Machine-learning estimates, not calculations

{"compound": "monoclinic HfO2", "space_group": "P21/c", "system": "interstitial Li beside Cd in place of one Hf atom", "method": "estimated HSE06", "binding energy (positive if they attract) (Cd_Hf(-1) + Li_i(+1) → Cd_Hf–Li_i(0)) [eV]": 0.73}